{"compound": "LiCaPS4", "space_group": "I-4, tetragonal", "system": "(112) face, from the bulk band edges", "method": "ML-DFT-HSE06", "electron affinity [eV]": 2.82}